La4Al3 (I-43d)
functional: ML-r²SCANh
predicted band gap E_g: 0.0 eV

CaSi2O5 (Pbam), Nd(Ca)
functional: ML-DD-RSH-CAM
remark: further charges may be stable; 4f levels left out
charge-state transition level (1+/0) referenced to the VBM: 7.6 eV